Formula  Method  Remark  Separation work [J/m^2]
tetragonal zirconia-type ZrO2 (001) covered by Cu (111)  ML-r2SCAN+rVV10  this method failed a lab check  0.88
TaN-terminated tungsten carbide-type TaN (10−11) covered by Pd (111)  ML-r2SCAN+rVV10  this method failed a lab check  3.79
Rh(001) on SrVO3(110) (cubic perovskite structure)  ML-r2SCAN+rVV10  this method failed a lab check  1.75
Y2Si2O7 (111) covered by Os (0001)  ML-r2SCAN+rVV10  this method failed a lab check  1.16
SrO (001) covered by Re (0001)  ML-r2SCAN+rVV10  this method failed a lab check  1.00
TiN(001) on In2O3(11−20) (corundum structure)  ML-r2SCAN+rVV10  this method failed a lab check  2.02
TiAl-terminated Ti3AlC (001) covered by Sn (100)  ML-r2SCAN+rVV10  this method failed a lab check  2.04
Pd(111) on Al2O3(01−12) (corundum structure)  ML-r2SCAN+rVV10  this method failed a lab check  1.39
HfC (001) covered by Cd (0001)  ML-r2SCAN+rVV10  this method failed a lab check  1.33
CoSi (110) covered by Sn (100)  ML-r2SCAN+rVV10  this method failed a lab check  1.55
Ca(111) on GaN(10−10) (wurtzite structure)  ML-r2SCAN+rVV10  this method failed a lab check  2.04
rutile-type SiO2 (100) covered by Re (0001)  ML-r2SCAN+rVV10  this method failed a lab check  0.57
Ta-terminated ε-TaN-type TaN (0001) covered by Os (0001)  ML-r2SCAN+rVV10  this method failed a lab check  6.59
Ca(001) on SrHfO3(001) (orthorhombic perovskite structure)  ML-r2SCAN+rVV10  this method failed a lab check  1.17
α-cristobalite-type SiO2 (111) covered by Cu3Au (111)  ML-r2SCAN+rVV10  this method failed a lab check  0.63
MoN (10−10) covered by Nb (110)  ML-r2SCAN+rVV10  this method failed a lab check  4.18
WSi2 (001) covered by Ni (111)  ML-r2SCAN+rVV10  this method failed a lab check  4.48
BaWO4 (101) covered by Nb (110)  ML-r2SCAN+rVV10  this method failed a lab check  0.80
Mg-terminated KMgF3 (001) covered by Ca (111)  ML-r2SCAN+rVV10  this method failed a lab check  0.56
In(101) on YAlO3(001) (orthorhombic perovskite structure)  ML-r2SCAN+rVV10  this method failed a lab check  0.73
LaAlO3 (10−10) covered by Sb (0001)  ML-r2SCAN+rVV10  this method failed a lab check  0.34
CoSi2 (111) covered by Re (0001)  ML-r2SCAN+rVV10  this method failed a lab check  4.30
V-terminated VB2 (0001) covered by Bi (0001)  ML-r2SCAN+rVV10  this method failed a lab check  1.91
Nb2O5 (111) covered by Au (111)  ML-r2SCAN+rVV10  this method failed a lab check  0.55
Co(0001) on Sn-ended Zr2SnC(0001) (211 MAX structure)  ML-r2SCAN+rVV10  this method failed a lab check  3.08
N-terminated ε-TaN-type TaN (11−21) covered by Zr (0001)  ML-r2SCAN+rVV10  this method failed a lab check  4.38
Mg(0001) on InTaO4(010) (wolframite structure)  ML-r2SCAN+rVV10  this method failed a lab check  1.66
LiF (001) covered by Os (0001)  ML-r2SCAN+rVV10  this method failed a lab check  0.39
TaB (101) covered by Ta (110)  ML-r2SCAN+rVV10  this method failed a lab check  4.90
TiAl-terminated Ti3AlC (001) covered by Al (111)  ML-r2SCAN+rVV10  this method failed a lab check  2.47
CoO-terminated PtCoO2 (01−11) covered by Nb (110)  ML-r2SCAN+rVV10  this method failed a lab check  4.27
Ba(110) on BP(110) (zinc blende structure)  ML-r2SCAN+rVV10  this method failed a lab check  1.79